Surrogate-model predictions

crystal  functional  remark  W_sep [J/m²]
Ca₄As₂O(101) with a LuMg(111) overlayer  ML-estimated r2SCAN+rVV10  this method failed a lab check: work of separation  1.5
C2/m Sr2Ru3O10(100) on Fm-3m Al(110)  ML-estimated r2SCAN+rVV10  -  2.7